Learned estimates of DFT results for real and hypothetical materials

Compound  Symmetry  System  Functional  Remark  Result
NiHf6Ge2  P-62m, #189  (11-21)-oriented surface  an ML model of the study of adsorption in HSE06 (starting from r2SCAN's structures)  -  hydrogen adsorption energy calculated with the HSE06 hybrid functional -1.5 eV
AlZnCr4C2  P-6m2, #187  -  ML-GGA-PBEsol  -  heat of formation -0.1 eV per atom
ZrMgSc2  P4/mmm, #123  (102)-oriented surface  ML-RPBE  -  energy of adsorption of CH3 (GGA-RPBE) -0.1 eV
MgCu2F6  Pnnm, #58  -  ML-r²SCAN  -  average electron effective mass 24 m_e
Ru2B3 on top of β-Ga2O3(001)  -  -  ML-r²SCAN  -  interfacial energy 1.3 J m-2
monolayer TiS3 on Ru(10-10)  -  -  ML-r2SCAN+rVV10  -  unrelaxed work of separation W_sep 4.4 J m-2
TlAlF4 (thallium tetrafluoroaluminate)  P4/mbm, #127  300 K  ML-r2SCAN+rVV10  -  lattice thermal conductivity κ_pure of isotopically pure material 2.3 W m-1 K-1
PdMgLaSi2  Cm, #8  -  ML-r²SCAN  -  free-carrier plasma frequency 3.5 eV
a-Sm0.9Al0.1O1.5 deposited on 4H-SiC  -  -  ML-r2SCAN with hybrid band edges  a learned potential made the glass; this method failed a lab check; 4f levels left out  conduction band lineup (insulator measured from the semiconductor) -0.1 eV
SrSnO3/Ba0.5Sr0.5TiO3 heterostructure, strained to BaZr0.75Ti0.25O3 (001)  -  -  an ML model of a dielectric-dependent hybrid+SOC  this method failed a lab check  conduction band lineup (second layer measured from the first layer) 0.0 eV
RhSnCoF9  R3, #146  300 K  ML-r²SCAN  -  lattice thermal conductivity κ_pure of isotopically pure material 5 W m-1 K-1
In2PAs  P4_12_12, #92  (101)-oriented surface  ML-r2SCAN+rVV10  -  surface energy γ 0.7 J m-2
Ca6Ag2Al  P-62m  -  ML-r²SCAN  -  estimated E_gap 0.0 eV
HgMgAcSb4  Pbcm, #57  -  ML-r²SCAN  -  compression modulus 45 GPa
Ti3WSi4O16  Pmm2  (100) surface  ML-r²SCAN  -  surface energy γ 0.9 J m-2
amorphous Cr61Ge39 oxide  -  -  ML-r2SCAN+rVV10  a learned potential made the glass  gravimetric density 4.0 g cm⁻³